Read every value below as a machine-learned estimate of what the stated method would give, not as a calculation or measurement. Some random noise has been added.

Evaluating the binding energy (separated minus paired, all defects neutral) for Ni occupying one Si site and a single Cu atom replacing Si side by side in SiGe (F-43m) with ML-estimated HSE06 gives 0.71 eV.
For reference, the ML-estimated HSE06 defect-defect binding energy for a pair of adjacent defects in silicon comprising the Pd_i defect and an interstitial Zr atom (remark: all defects neutral) is 1.0 eV.
Density functional theory with ML-estimated HSE06 puts the vacancy-dopant cluster binding energy (amount by which the neutral cluster lies below all its isolated neutral parts) for the vacancy-centred Se2Si2V cluster in germanium at about 3.9 eV.
In this work, the stepwise interstitial binding energy for the complex formed when an interstitial Ru atom joins a cluster of one Ga substituted next to a vacancy in germanium (remark: all defects neutral) at the ML-estimated HSE06 level is 3.8 eV.
ML-estimated HSE06 puts the binding energy (drop in energy from two distant neutral defects to one neutral pair) for the nearest-neighbour pair of the N_i defect and an extra vanadium atom between lattice sites in germanium at 2.7 eV.
Checked the ML-estimated HSE06 defect binding energy (pair and separate parts all uncharged, positive means bound) for a single Sb atom replacing Si and the H interstitial in adjacent positions in the SiGe lattice and got about 0.40 eV.
